Q: What does ML-DFT (r2SCAN) give for a neutral missing tantalum atom in Al3 B1 Ta5 in P6_3/mcm (under tantalum-rich conditions)?
A: The E_form is 2.93 eV.